Approximate values: calculated results with some random noise added.

Evaluating the grain boundary segregation free energy for Sb-doped Ru at 500 K with approximate r2SCAN meta-GGA gives -0.9 eV.
Approximate r2SCAN meta-GGA predicts the energy of segregation to the interface from within InP for carbon substituted for arsenic or phosphorus at the interface between In0.5Ga0.5As and the InP(001) substrate (0.72×10¹⁴ atoms/cm²) to be about -0.25 eV.
Result for P in a void of the film (site 1, with 1 Ti, 2 Ge and 4 Si as neighbours) at a contact of amorphous Ti0.50(Si,Ge)0.50 on Si0.5Ge0.5, sample 14, approximate r2SCAN (VASP, relaxed, force limit: 0.01) level, electron Schottky barrier shift Δφ_Bn: about -0.09 eV.
For the valence band lineup (PbTiO3 measured from K0.5Ag0.5Ta0.5Nb0.5O3) for the PbTiO3/K0.5Ag0.5Ta0.5Nb0.5O3 interface on a (001) SrTiO3 substrate, the approximate dielectric-dependent hybrid + spin-orbit coupling value is about 0.69 eV.
For the valence band lineup (In0.5Al0.5As measured from InP) of the interface of In0.5Al0.5As on InP(001), approximate r2SCAN meta-GGA yields -0.13 eV.
Within the approximate r2SCAN with HSE06 band edges approximation, the Schottky barrier Φ_p for Si(111) with a LaIr5 overlayer (remark: this method failed its lab check) takes the value 0.57 eV.
Density functional theory with approximate r2SCAN meta-GGA puts the Arrhenius activation energy for diffusion for diffusion of tungsten-site rhenium via tungsten vacancies in bcc W (remark: The final single points moved r2SCAN's barrier by +0.27 eV, so it depends on the k-points, or on which electronic state a run finds) at 5.40 eV.
The approximate HSE06 hybrid DFT data give the E_rel (Si site, Si0.5Ge0.5 interior, main interface site = 0) for Al in place of Ge or Si at the interface of Si0.5Ge0.5 on Si(001) (1.69×10¹⁴ per cm²) (remark: the alloy is an ordered stand-in) as about -0.09 eV.
For diffusion of silicon-site germanium via silicon vacancies in 4H-SiC (charge state 0, unpaired electrons: 2), the migration barrier at least along [2 1 0] expected from approximate r2SCAN meta-GGA is about 4.77 eV.
The table lists the approximate r2SCAN+rVV10 with HSE06 band edges conduction band lineup (PbI2 measured from TiNBr) for PbI2 on TiNBr as 1.2 eV.
The (+/-) CTL above the VBM obtained with approximate HSE06 hybrid DFT for a defect pair of zirconium on the silicon site and sodium at an interstitial site in alpha-quartz SiO2 (P3_221, #154) (remark: the host may rearrange around Zr_Si–Na_i(-1)) is 5.9 eV.
The predicted conduction band lineup (In0.375Ga0.625Sb measured from Al0.9375Ga0.0625Sb) for the AlxGa1−xSb (x = 0.9375)/InxGa1−xSb (x = 0.375) interface on a (001) InAs0.625Sb0.375 substrate, using approximate HSE06 + spin-orbit coupling, is about -0.8 eV.
According to approximate HSE06 hybrid DFT, the metastable donor ionization energy (+/0) for Ge on Al's site next to Hf on Al's site in α-Al2O3 (R-3c) equals about 3.92 eV.
If you need the (+/0) CTL above the VBM for carbon on the nitrogen site in wurtzite GaN (P6_3mc, #186), approximate r2SCAN meta-GGA gives -0.59 eV.
According to approximate HSE06 hybrid DFT, the donor ionization energy (+/0) for F on O's site next to Zr on La's site in hexagonal La2O3 (P-3m1) equals about 0.46 eV.
Evaluating the partitioning energy (bulk In0.5Al0.5P minus bulk In0.5Ga0.5P) for interfacial P-site O in the In0.5Al0.5P/In0.5Ga0.5P(001) heterostructure (1.55×10¹⁴ atoms/cm²) with approximate HSE06 hybrid DFT gives about -0.89 eV.
We consider a defect pair of aluminum on the zirconium site and carbon on the oxygen site in baddeleyite (ZrO2) (remark: the host may rearrange around Al_Zr–C_O(+5); Al_Zr–C_O(+5) may not be converged), for which the approximate HSE06 hybrid DFT (5+/3+) CTL above the VBM is 2.42 eV.
The approximate r2SCAN meta-GGA number for the complex binding energy (energy released on pairing) for (Lu_Hf–Sr_Hf)^{×} formed from Lu_Hf′ + Sr_Hf^{•} of a defect pair of lutetium on the hafnium site and strontium on the hafnium site in m-HfO2 (remark: the host may rearrange around Lu_Hf–Sr_Hf(0); the host may rearrange around Sr_Hf(+1)) is about 0.7 eV.
